Compound, Functional, Remark, Predicted Tauc gap [eV]
"a-Ga₂O₃–Al₂O₃ (83 mol% Ga₂O₃, 17 mol% Al₂O₃)", ML-r2SCAN with HSE06's shift, a learned potential made the glass; this method failed a lab check, 3.5